# Machine-learning estimates (not calculations)

CsICl2(12-32) (R-3m)/Sr2Nb2O7(010) (Cmc21) heterostructure
functional: ML-r²SCAN+rVV10 with HSE06 band edges
band offset VBM(CsICl2) − VBM(Sr2Nb2O7): 0.7 eV

AgScO2(11-20) (R-3m)/BeSiN2(100) (Pna21) heterostructure
functional: ML-r²SCAN+rVV10 with HSE06 band edges
band offset VBM(AgScO2) − VBM(BeSiN2): 0.1 eV

SrS(100) (Fm-3m)/HfSe2(0001) (P-3m1) heterostructure
functional: ML-r²SCAN+rVV10 with HSE06 band edges
band offset VBM(SrS) − VBM(HfSe2): 0.3 eV

InSb(111)A (F-43m)/Ag2BaGeS4(001) (I-42m) heterostructure
functional: ML-r²SCAN+rVV10 with HSE06 band edges
band offset VBM(InSb) − VBM(Ag2BaGeS4): 0.9 eV

Te2SO7(010) (Pmn21)/CaSnO3(10-14) (R-3) heterostructure, fit 2
functional: ML-r²SCAN+rVV10 with HSE06 band edges
band offset VBM(Te2SO7) − VBM(CaSnO3): -1.7 eV

BaO(100) (Fm-3m)/V2MoO8(100) (Cmm2) heterostructure
functional: ML-r²SCAN+rVV10 with HSE06 band edges
band offset VBM(BaO) − VBM(V2MoO8): 0.5 eV

Mg3P2(100) (Ia-3)/GaAs(100) (F-43m) heterostructure
functional: ML-r²SCAN+rVV10 with HSE06 band edges
band offset VBM(Mg3P2) − VBM(GaAs): -1.1 eV

TlAlF4(001) (P4/mmm)/SrMg2N2(0001) (P-3m1) heterostructure, fit 2
functional: ML-r²SCAN+rVV10 with HSE06 band edges
band offset VBM(TlAlF4) − VBM(SrMg2N2): -3.4 eV

Al4CO4(110) (Cmc21)/SrWO4(101) (I41/a) heterostructure
functional: ML-r²SCAN+rVV10 with HSE06 band edges
band offset VBM(Al4CO4) − VBM(SrWO4): 1.5 eV

P21/c Pb2O3(100) on Fm-3m CsH(110)
functional: ML-r²SCAN+rVV10 with HSE06 band edges
band offset VBM(Pb2O3) − VBM(CsH): -0.7 eV

Cmc21 Zn2PN3(100) on R-3c Ga2O3(01-12)
functional: ML-r²SCAN+rVV10 with HSE06 band edges
band offset VBM(Zn2PN3) − VBM(Ga2O3): 1.2 eV

HgBeO2(100) (C2/m)/CdS(0001)A (P63mc) heterostructure
functional: ML-r²SCAN+rVV10 with HSE06 band edges
band offset VBM(HgBeO2) − VBM(CdS): -0.6 eV

ZrO2(110) (Fm-3m)/SrZrN2(10-14) (R-3m) heterostructure
functional: ML-r²SCAN+rVV10 with HSE06 band edges
band offset VBM(ZrO2) − VBM(SrZrN2): -2.0 eV

C2/m ZnV2O6(10-1) on P63/mmc MoSe2(0001)
functional: ML-r²SCAN+rVV10 with HSE06 band edges
band offset VBM(ZnV2O6) − VBM(MoSe2): -2.9 eV

MgTa2O6(101) (P42/mnm)/AgTaF6(001) (P42/mcm) heterostructure
functional: ML-r²SCAN+rVV10 with HSE06 band edges
band offset VBM(MgTa2O6) − VBM(AgTaF6): 0.7 eV

R-3m NiBr2(0001) on P42/mnm SnO2(101)
functional: ML-r²SCAN+rVV10 with HSE06 band edges
band offset VBM(NiBr2) − VBM(SnO2): 1.0 eV

CuBS2(110) (I-42d)/AgI(110) (F-43m) heterostructure
functional: ML-r²SCAN+rVV10 with HSE06 band edges
band offset VBM(CuBS2) − VBM(AgI): 0.0 eV

La2O3(0001) (P-3m1)/AgCl(100) (Fm-3m) heterostructure
functional: ML-r²SCAN+rVV10 with HSE06 band edges
band offset VBM(La2O3) − VBM(AgCl): -0.5 eV

Mg3Sb2(0001) (P-3m1)/LaAlO3(01-12) (R-3c) heterostructure
functional: ML-r²SCAN+rVV10 with HSE06 band edges
band offset VBM(Mg3Sb2) − VBM(LaAlO3): 3.3 eV

Ama2 Sr2GeSe4(010) on P4/nmm LaOF(100)
functional: ML-r²SCAN+rVV10 with HSE06 band edges
band offset VBM(Sr2GeSe4) − VBM(LaOF): 1.7 eV

RbHoS2(0001) (R-3m)/GeO2(100) (P42/mnm) heterostructure
functional: ML-r²SCAN+rVV10 with HSE06 band edges
remark: 4f levels left out
band offset VBM(RbHoS2) − VBM(GeO2): 3.6 eV

LiNbO3(11-20) (R3c)/GdNbO4(010) (C2/c) heterostructure
functional: ML-r²SCAN+rVV10 with HSE06 band edges
remark: 4f levels left out
band offset VBM(LiNbO3) − VBM(GdNbO4): -0.1 eV

MgAl2O4(100) (Fd-3m)/Al2O3(01-12) (R-3c) heterostructure, fit 2
functional: ML-r²SCAN+rVV10 with HSE06 band edges
band offset VBM(MgAl2O4) − VBM(Al2O3): -0.4 eV

RuSb2(010) (Pnnm)/Ba5Ta4O15(0001) (P-3m1) heterostructure
functional: ML-r²SCAN+rVV10 with HSE06 band edges
band offset VBM(RuSb2) − VBM(Ba5Ta4O15): 1.1 eV

Pa-3 PtAs2(100) on Pnma LaBO3(101)
functional: ML-r²SCAN+rVV10 with HSE06 band edges
band offset VBM(PtAs2) − VBM(LaBO3): 2.4 eV

YBO3(100) (Cmcm)/CdTe(110) (F-43m) heterostructure, fit 2
functional: ML-r²SCAN+rVV10 with HSE06 band edges
band offset VBM(YBO3) − VBM(CdTe): -2.6 eV

Cu3TaTe4(100) (P-43m)/LiCoO2(10-14) (R-3m) heterostructure
functional: ML-r²SCAN+rVV10 with HSE06 band edges
band offset VBM(Cu3TaTe4) − VBM(LiCoO2): 1.4 eV

P-4m2 AlGaAs2(112) [zincblende (110)] on I-42d CuGaSe2(110)
functional: ML-r²SCAN+rVV10 with HSE06 band edges
band offset VBM(AlGaAs2) − VBM(CuGaSe2): 0.1 eV

BaO(100) (Fm-3m)/CdO(100) (Fm-3m) heterostructure
functional: ML-r²SCAN+rVV10 with HSE06 band edges
band offset VBM(BaO) − VBM(CdO): 0.3 eV

BN(0001) (P63/mmc)/BiVO4(11-1) (C2/c) heterostructure
functional: ML-r²SCAN+rVV10 with HSE06 band edges
band offset VBM(BN) − VBM(BiVO4): -0.2 eV

Fm-3m CaS(100) on P3221 SiO2(10-11), fit 2
functional: ML-r²SCAN+rVV10 with HSE06 band edges
band offset VBM(CaS) − VBM(SiO2): 2.5 eV

GaN(10-10) (P63mc)/Ba3GeO(010) (Pnma) heterostructure
functional: ML-r²SCAN+rVV10 with HSE06 band edges
band offset VBM(GaN) − VBM(Ba3GeO): -2.4 eV